Within ML-r2SCAN, Ca3Ge2 in P4/mbm is found to have an intrinsic resistivity at 300 K of 76 μΩ·cm.

The (311) face of cubic Sc₆Mg₂B in Fm3̄m was studied in ML-r2SCAN, where its work function Φ equals 3.31 eV.

Within ML-r2SCAN, rhombohedral Rb₃MoO₃F₃ in R3 is found to have a bulk modulus B of 30.0 GPa.

a-SiO₂–CaO–B₂O₃ (53 mol% SiO₂, 36.5 mol% CaO, 10.5 mol% B₂O₃) was studied in ML-r2SCAN (remark: a learned potential made the glass), where its DC dielectric constant equals 6.91.

Mn2AuZn8 in Cc was studied in ML-r²SCAN+rVV10, where its predicted band gap equals 0.00 eV.

rhombohedral Mg₈Bi₆OF₃₂ in R3̄ was studied in ML-HSE06, where its predicted band gap equals 6.18 eV.

Ge (100) covered by ErSi was studied in ML-r2SCAN, where its areal energy density of the interface equals 0.17 J/m2.

Within ML-r²SCAN+rVV10 with HSE06 band edges, the ML GaSe/Bi (011̄2) interface (remark: this method failed a lab check) is found to have an n-type SBH of 0.80 eV.

Within ML-r²SCAN with HSE06 band edges, a Mg vacancy defect in triclinic Na₄MgWO₆ in P1̄ (in the growth that favours it most) (remark: further charges may be stable) is found to have a midgap formation energy of 1.75 eV.

Within ML-r2SCAN, 4H-SiC (0001) covered by Zr is found to have an areal energy density of the interface of -0.42 J/m2.

Within ML-r2SCAN, a-Si₀.₆Sr₀.₂₃B₀.₁Hf₀.₀₇O₀.₈₄N₀.₅₉ (remark: a learned potential made the glass) is found to have a DC dielectric constant of 8.9.

Within ML-HSE06, amorphous La59Si24Y17 oxide (remark: a learned potential made the glass) is found to have a predicted electronic gap counting tail states of 5.24 eV.